Surrogate-model predictions

When P42/mnm Ti2N (110)/Cmc21 Zn2PN3 (100) is calculated with estimated r2SCAN+rVV10 (remark: this method failed a lab check: work of separation), the work per unit area to separate the interface into two free surfaces is 3 J/m^2.
When Pm-3n Nb3Te (100)/Fm-3m TbN (100) is calculated with estimated r2SCAN+rVV10 (remark: this method failed a lab check: work of separation), the work per unit area to separate the interface into two free surfaces is 2.5 J/m^2.
When R-3m Ba2PCl (10-14)/P42/mnm TiO2 (100) is calculated with estimated r2SCAN+rVV10, the work per unit area to separate the interface into two free surfaces is 0.9 J/m^2.
When I4/mcm Mo5Si3 (110)/R3m NiS (11-20) is calculated with estimated r2SCAN+rVV10, the work per unit area to separate the interface into two free surfaces is 3.1 J/m^2.
We ran estimated r2SCAN+rVV10 on I41md NbAs (001)/Fm-3m LuN (100) (remark: this method failed a lab check: work of separation) and found that its work per unit area to separate the interface into two free surfaces is 4.2 J/m^2.
We ran estimated r2SCAN+rVV10 on R-3m CaGa2As2(10-14) on R-3c InBO3(10-14) and found that its work per unit area to separate the interface into two free surfaces is 1.3 J/m^2.
We ran estimated r2SCAN+rVV10 on Pm-3n V3Si(100) on Pm-3m LaSn3(110) and found that its work per unit area to separate the interface into two free surfaces is 2.7 J/m^2.
When 6H SiC(10-10) on Pmn21 Cu2MgSiS4(010) is calculated with estimated r2SCAN+rVV10, the work per unit area to separate the interface into two free surfaces is 1.5 J/m^2.